Q: What does ML-r2SCAN+rVV10 shifted to the HSE06 gap give for LaBe2B3O8 (Cc)?
A: The refractive index in the long-wavelength limit is 1.77.

Task: estimate the ML-r2SCAN+U+rVV10 shifted to the HSE06 gap result for monoclinic Cs6NpV3In5Br24 (C2, no. 5).
Answer: refractive index in the long-wavelength limit 2.06

Task: estimate the ML-r2SCAN shifted to the HSE06 gap result for orthorhombic ZrCr2O8 (Pmn21, no. 31).
Answer: refractive index in the long-wavelength limit 2.07

Q: What does ML-r2SCAN+U shifted to the HSE06 gap give for Fr4MnCl6 (I4/mmm)?
A: The refractive index in the long-wavelength limit is 1.67.

Q: What does ML-r2SCAN+rVV10 shifted to the HSE06 gap give for monoclinic Rb2CeSnSe4 (P2/m, no. 10)?
A: The refractive index in the long-wavelength limit is 2.82.

Task: estimate the ML-r2SCAN+rVV10 shifted to the HSE06 gap result for NaCl·2H2O (P21/c).
Answer: refractive index in the long-wavelength limit 1.494

Q: What does ML-r2SCAN+rVV10 shifted to the HSE06 gap give for TeH15C10N8 (P-1)?
A: The refractive index in the long-wavelength limit is 1.88.

Q: What does ML-r2SCAN shifted to the HSE06 gap give for monoclinic Bi2Pd(TeO3)4 (P21/c, no. 14)?
A: The refractive index in the long-wavelength limit is 2.14.

Task: estimate the ML-r2SCAN+rVV10 shifted to the HSE06 gap result for orthorhombic C6H8Br2F3N3 (Cmcm, no. 63).
Answer: refractive index in the long-wavelength limit 1.73

Q: What does ML-r2SCAN shifted to the HSE06 gap give for TlAgThS3 (Cmcm)?
A: The refractive index in the long-wavelength limit is 2.60.

Q: What does ML-r2SCAN+rVV10 shifted to the HSE06 gap give for monoclinic B4S5F2 (C2/m, no. 12)?
A: The refractive index in the long-wavelength limit is 2.05.

Q: What does ML-r2SCAN+rVV10 shifted to the HSE06 gap give for tetragonal Zn10CdHgSe12 (I-4m2, no. 119)?
A: The refractive index in the long-wavelength limit is 2.55.

Q: What does ML-r2SCAN shifted to the HSE06 gap give for orthorhombic RhSbSe (Pca21, no. 29)?
A: The refractive index in the long-wavelength limit is 4.22.

Task: estimate the ML-r2SCAN shifted to the HSE06 gap result for trigonal Be2AuAlO4 (P-3m1, no. 164).
Answer: refractive index in the long-wavelength limit 2.27

Q: What does ML-r2SCAN+rVV10 shifted to the HSE06 gap give for rhombohedral Na2LiScBr6 (R3, no. 146)?
A: The refractive index in the long-wavelength limit is 1.81.

Q: What does ML-r2SCAN shifted to the HSE06 gap give for Cu2HgGeSeS3 (Cm)?
A: The refractive index in the long-wavelength limit is 3.01.

Task: estimate the ML-r2SCAN+rVV10 shifted to the HSE06 gap result for trigonal CsYMgBr6 (P312, no. 149).
Answer: refractive index in the long-wavelength limit 1.71

Q: What does ML-r2SCAN+rVV10 shifted to the HSE06 gap give for Ba5Mg2Np2Cd2S13 (P-1)?
A: The refractive index in the long-wavelength limit is 2.29.

Q: What does ML-r2SCAN shifted to the HSE06 gap give for monoclinic K5Y2Sn4O13F (P21/m, no. 11)?
A: The refractive index in the long-wavelength limit is 1.81.

Q: What does ML-r2SCAN+rVV10 shifted to the HSE06 gap give for triclinic C20H10Br2P2O2 (P-1, no. 2)?
A: The refractive index in the long-wavelength limit is 1.92.

Task: estimate the ML-r2SCAN+rVV10 shifted to the HSE06 gap result for KNa2Y3Ag6Cl18 (P-1).
Answer: refractive index in the long-wavelength limit 1.80

Q: What does ML-r2SCAN+rVV10 shifted to the HSE06 gap give for Rb3AsTe3 (C2/c)?
A: The refractive index in the long-wavelength limit is 2.32.

Q: What does ML-r2SCAN shifted to the HSE06 gap give for trigonal FePtTeO6 (P-31c, no. 163)?
A: The refractive index in the long-wavelength limit is 2.36.

Task: estimate the ML-r2SCAN+rVV10 shifted to the HSE06 gap result for triclinic C10H10Br6CuSe2 (P-1, no. 2).
Answer: refractive index in the long-wavelength limit 2.00

Task: estimate the ML-r2SCAN+rVV10 shifted to the HSE06 gap result for monoclinic K2Pt2NpS6 (C2/m, no. 12).
Answer: refractive index in the long-wavelength limit 2.57

Task: estimate the ML-r2SCAN shifted to the HSE06 gap result for orthorhombic Tb4Nd4TiO15 (Pmm2, no. 25).
Answer: refractive index in the long-wavelength limit 2.03

Task: estimate the ML-r2SCAN shifted to the HSE06 gap with spin–orbit coupling result for tetragonal Na4USe5 (I4/m, no. 87).
Answer: refractive index in the long-wavelength limit 2.64

Q: What does ML-r2SCAN shifted to the HSE06 gap give for orthorhombic KSbOS (Pbcm, no. 57)?
A: The refractive index in the long-wavelength limit is 2.14.

Q: What does ML-r2SCAN shifted to the HSE06 gap with spin–orbit coupling give for monoclinic BiCrS4F (C2/m, no. 12)?
A: The refractive index in the long-wavelength limit is 3.16.

Q: What does ML-r2SCAN+U shifted to the HSE06 gap give for monoclinic CaV2CoMo2O13 (Cc, no. 9)?
A: The refractive index in the long-wavelength limit is 2.11.

Q: What does ML-r2SCAN+rVV10 shifted to the HSE06 gap give for trigonal NaYMgCl6 (P-31c, no. 163)?
A: The refractive index in the long-wavelength limit is 1.70.

Task: estimate the ML-r2SCAN shifted to the HSE06 gap result for rhombohedral DyZnAsO (R-3m, no. 166).
Answer: refractive index in the long-wavelength limit 2.89